Ti2AlC contact on Ge(110) / ML-r2SCAN / interface energy: -0.2 J/m^2
NbGe2 contact on diamond(111) / ML-r2SCAN / interface energy: 3.5 J/m^2
Nb3Au2 on CdSe(000-1) / ML-r2SCAN / interface energy: 0.3 J/m^2
TiB2 contact on GaAs(110) / ML-r2SCAN / interface energy: 2.1 J/m^2
LaGe contact on GaSb(100) / ML-r2SCAN / interface energy: -0.3 J/m^2
MoSi2 on CdSe(10-10) / ML-r2SCAN / interface energy: 1.9 J/m^2
V3Pt contact on InAlAs2(110) / ML-r2SCAN / interface energy: 1.1 J/m^2
FeB4 contact on SiGe(110) / ML-r2SCAN / interface energy: 1.4 J/m^2
ZrNi2Ga contact on Ga2AsP(110) / ML-r2SCAN / interface energy: 0.5 J/m^2
ZrN contact on AlP(110) / ML-r2SCAN / interface energy: 1.7 J/m^2
TaMoN contact on AlP(110) / ML-r2SCAN / interface energy: 0.5 J/m^2
Ag3Sb contact on 6H-SiC(0001) / ML-r2SCAN / interface energy: 1.8 J/m^2
ZrRu2 contact on AlAs(001) / ML-r2SCAN / interface energy: 0.6 J/m^2
Mo3Si contact on CdSe(000-1) / ML-r2SCAN / interface energy: 1.4 J/m^2
Ir contact on CdS(0001) / ML-r2SCAN / interface energy: 1.5 J/m^2
ZrSi contact on β-Ga2O3(-201) / ML-r2SCAN / interface energy: -2.3 J/m^2
PdGa5 contact on GaN(0001) / ML-r2SCAN / interface energy: 1.0 J/m^2
TiPt3 contact on AlAs(110) / ML-r2SCAN / interface energy: 0.5 J/m^2
PdCu3 on Ge(111) / ML-r2SCAN / interface energy: 0.4 J/m^2
Nb3Pb contact on InAlP2(001) / ML-r2SCAN / interface energy: 0.0 J/m^2
TiPdGe contact on InGaAs2(110) / ML-r2SCAN / interface energy: 0.8 J/m^2
Mg3La contact on CdZnTe2(110) / ML-r2SCAN / interface energy: -1.0 J/m^2
ZrTe3 on GaN(000-1) / ML-r2SCAN / interface energy: 1.1 J/m^2
Ti3SiC2 contact on InGaAs2(110) / ML-r2SCAN / interface energy: -0.7 J/m^2